Compound & Space group & Method & Static k value \\
\hline
BaCrO4 & I41/a & ML-r2SCAN and HSE06 & 10.0 \\
NaGeSb & P63mc, #186 & ML-r2SCAN and r2SCAN+rVV10 & 15.0 \\
SrB12H12 & C2/c & ML-DFT (r2SCAN) & 4.80 \\
Sr4LaTa2AuO12 & Cmmm, #65 & ML-DFT (r2SCAN) & 29.0 \\
CuInTeO6 & P42nm & ML-DFT (r2SCAN) & 17.2 \\
BaBi2O6 & P21 & ML-DFT (r2SCAN) & 13.0 \\
BaMgTi2Cu2O8 & Pmmn, #59 & ML-r2SCAN+U, with HSE06's ε∞ & 22.6 \\
Mg3Te4O11 & P-1, #2 & ML-DFT (r2SCAN) & 13.4 \\